# Surrogate-model predictions for known or invented materials (not first-principles results)

When Si0.1875Ge0.78125Sn0.03125/Si0.3125Ge0.6875 on Si0.25Ge0.75(001) is calculated with ML-HSE06 + SOC (remark: this method failed a lab check), the conduction band discontinuity ΔE_c (positive if higher in Si0.3125Ge0.6875) is -0.12 eV.

We ran ML-HSE06 + SOC on the Zn0.5Cd0.5Se–In0.8125Al0.1875P heterointerface, strained to InP (001) (remark: this method failed a lab check) and found that its conduction band discontinuity ΔE_c (positive if higher in In0.8125Al0.1875P) is 0.30 eV.

When the GaP0.1875Sb0.8125–Al0.125Ga0.875Sb heterointerface, strained to In0.125Ga0.875Sb (001) is calculated with ML-HSE06 + SOC (remark: this method failed a lab check), the conduction band discontinuity ΔE_c (positive if higher in Al0.125Ga0.875Sb) is 0.24 eV.

We ran ML-HSE06 + SOC on In0.5625Ga0.4375As/MgS0.4375Se0.5625 on GaP(001) (remark: this method failed a lab check) and found that its conduction band discontinuity ΔE_c (positive if higher in MgS0.4375Se0.5625) is 0.56 eV.

When the Cd0.8125Mg0.1875S0.75Se0.25–InAs0.375P0.625 heterointerface, strained to InP (001) is calculated with ML-HSE06 + SOC (remark: this method failed a lab check), the conduction band discontinuity ΔE_c (positive if higher in InAs0.375P0.625) is -0.12 eV.

We ran ML-HSE06 + SOC on the InAs–In0.25Al0.75Sb heterointerface, strained to InP (001) (remark: this method failed a lab check) and found that its conduction band discontinuity ΔE_c (positive if higher in In0.25Al0.75Sb) is 1.02 eV.

We ran ML-HSE06 + SOC on the Si0.9375Sn0.0625–Si0.0625Ge0.9375 heterointerface, strained to Ge (001) (remark: this method failed a lab check) and found that its conduction band discontinuity ΔE_c (positive if higher in Si0.0625Ge0.9375) is 0.65 eV.

When the InAs0.875P0.125–Bi0.5625Al0.1875Ga0.25As heterointerface, strained to AlAs0.4375Sb0.5625 (001) is calculated with ML-HSE06 + SOC (remark: this method failed a lab check), the conduction band discontinuity ΔE_c (positive if higher in Bi0.5625Al0.1875Ga0.25As) is 0.29 eV.

When the GaAs0.75P0.25–Al0.125Ga0.875As heterointerface, strained to In0.25Ga0.75P (001) is calculated with ML-HSE06 + SOC (remark: this method failed a lab check), the conduction band discontinuity ΔE_c (positive if higher in Al0.125Ga0.875As) is -0.08 eV.

We ran ML-HSE06 + SOC on Hg0.5625Mg0.4375S/In0.1875Ga0.8125As0.5Sb0.5 on InP(001) (remark: this method failed a lab check) and found that its conduction band discontinuity ΔE_c (positive if higher in In0.1875Ga0.8125As0.5Sb0.5) is 0.44 eV.

We ran ML-HSE06 + SOC on ZnTe/Al0.1875Ga0.8125As0.6875Sb0.3125 on InP(001) (remark: this method failed a lab check) and found that its conduction band discontinuity ΔE_c (positive if higher in Al0.1875Ga0.8125As0.6875Sb0.3125) is -0.88 eV.

When the Al0.125Ga0.875As0.6875P0.3125–GaAs0.875P0.125 heterointerface, strained to GaP (110) is calculated with ML-HSE06 + SOC (remark: this method failed a lab check), the conduction band discontinuity ΔE_c (positive if higher in GaAs0.875P0.125) is 0.00 eV.

We ran ML-HSE06 + SOC on the AlSb–In0.25Ga0.75Sb heterointerface, strained to GaSb (110) (remark: this method failed a lab check) and found that its conduction band discontinuity ΔE_c (positive if higher in In0.25Ga0.75Sb) is -0.49 eV.

We ran ML-HSE06 + SOC on the In0.25Ga0.75As0.4375P0.5625–In0.0625Ga0.9375P0.625Sb0.375 heterointerface, strained to InP (001) (remark: this method failed a lab check) and found that its conduction band discontinuity ΔE_c (positive if higher in In0.0625Ga0.9375P0.625Sb0.375) is 0.27 eV.

We ran ML-HSE06 + SOC on Sn0.28125K0.71875/In0.6875Al0.1875Ga0.125P on GaAs(001) (remark: this method failed a lab check) and found that its conduction band discontinuity ΔE_c (positive if higher in In0.6875Al0.1875Ga0.125P) is 0.38 eV.

We ran ML-HSE06 + SOC on GaAs0.375Sb0.625/In0.5625Ga0.4375As on InP(001) (remark: this method failed a lab check) and found that its conduction band discontinuity ΔE_c (positive if higher in In0.5625Ga0.4375As) is -0.55 eV.

When the AlAs0.5Sb0.5–InAs0.6875P0.3125 heterointerface, strained to InAs (001) is calculated with ML-HSE06 + SOC (remark: this method failed a lab check), the conduction band discontinuity ΔE_c (positive if higher in InAs0.6875P0.3125) is -0.93 eV.

When the Zn0.6875Cd0.3125Se–Zn0.5625Cd0.1875Mg0.25S0.4375Se0.125Te0.4375 heterointerface, strained to GaAs (001) is calculated with ML-HSE06 + SOC (remark: this method failed a lab check), the conduction band discontinuity ΔE_c (positive if higher in Zn0.5625Cd0.1875Mg0.25S0.4375Se0.125Te0.4375) is 0.48 eV.

When the Si0.0625Ge0.875Sn0.0625–Zn0.9375Cd0.0625S0.125Se0.875 heterointerface, strained to InP (001) is calculated with ML-HSE06 + SOC (remark: this method failed a lab check), the conduction band discontinuity ΔE_c (positive if higher in Zn0.9375Cd0.0625S0.125Se0.875) is 0.33 eV.

When Si0.90625Sn0.09375/In0.3125Ga0.6875As0.4375P0.5625 on In0.1875Ga0.8125As(110) is calculated with ML-HSE06 + SOC (remark: this method failed a lab check), the conduction band discontinuity ΔE_c (positive if higher in In0.3125Ga0.6875As0.4375P0.5625) is 0.25 eV.

When the In0.5625Ga0.4375P–GaP heterointerface, strained to GaAs (001) is calculated with ML-HSE06 + SOC (remark: this method failed a lab check), the conduction band discontinuity ΔE_c (positive if higher in GaP) is -0.09 eV.

When the In0.25Ga0.75Sb0.75P0.25–GaAs heterointerface, strained to GaSb (001) is calculated with ML-HSE06 + SOC (remark: this method failed a lab check), the conduction band discontinuity ΔE_c (positive if higher in GaAs) is -0.46 eV.

We ran ML-HSE06 + SOC on the In0.6875Al0.3125P–In0.0625Al0.8125Ga0.125As heterointerface, strained to In0.6875Ga0.3125P (110) (remark: this method failed a lab check) and found that its conduction band discontinuity ΔE_c (positive if higher in In0.0625Al0.8125Ga0.125As) is 0.06 eV.

We ran ML-HSE06 + SOC on the In0.5Ga0.5As0.9375Sb0.0625–In0.625Al0.375As heterointerface, strained to GaAs (001) (remark: this method failed a lab check) and found that its conduction band discontinuity ΔE_c (positive if higher in In0.625Al0.375As) is 0.32 eV.

We ran ML-HSE06 + SOC on the GaAs–In0.3125Al0.6875As0.8125P0.1875 heterointerface, strained to InP (001) (remark: this method failed a lab check) and found that its conduction band discontinuity ΔE_c (positive if higher in In0.3125Al0.6875As0.8125P0.1875) is 0.56 eV.

We ran ML-HSE06 + SOC on the In0.125Ga0.875As0.125Sb0.875–In0.5Al0.5As heterointerface, strained to AlAs0.5Sb0.5 (001) (remark: this method failed a lab check) and found that its conduction band discontinuity ΔE_c (positive if higher in In0.5Al0.5As) is -0.17 eV.

We ran ML-HSE06 + SOC on In0.1875Al0.125Ga0.6875As/GaAs0.75P0.25 on GaAs(001) (remark: this method failed a lab check) and found that its conduction band discontinuity ΔE_c (positive if higher in GaAs0.75P0.25) is 0.20 eV.

When In0.6875Al0.0625Ga0.25P0.625Sb0.375/Ge on GaAs(001) is calculated with ML-HSE06 + SOC (remark: this method failed a lab check), the conduction band discontinuity ΔE_c (positive if higher in Ge) is 0.00 eV.

We ran ML-HSE06 + SOC on Al0.1875Ga0.8125Sb/GaAs0.8125Sb0.1875 on GaAs(001) (remark: this method failed a lab check) and found that its conduction band discontinuity ΔE_c (positive if higher in GaAs0.8125Sb0.1875) is -0.15 eV.

We ran ML-HSE06 + SOC on the Hg0.6875Zn0.3125Te–Cd0.6875Mg0.3125S0.1875Te0.8125 heterointerface, strained to CdTe (110) (remark: this method failed a lab check) and found that its conduction band discontinuity ΔE_c (positive if higher in Cd0.6875Mg0.3125S0.1875Te0.8125) is 0.74 eV.

When the GaAs0.375Sb0.625–In0.75Ga0.25As heterointerface, strained to GaSb (001) is calculated with ML-HSE06 + SOC (remark: this method failed a lab check), the conduction band discontinuity ΔE_c (positive if higher in In0.75Ga0.25As) is -0.48 eV.

We ran ML-HSE06 + SOC on the In0.6875Al0.3125Sb–In0.9375Ga0.0625As0.5Sb0.5 heterointerface, strained to InP0.125Sb0.875 (001) (remark: this method failed a lab check) and found that its conduction band discontinuity ΔE_c (positive if higher in In0.9375Ga0.0625As0.5Sb0.5) is -0.78 eV.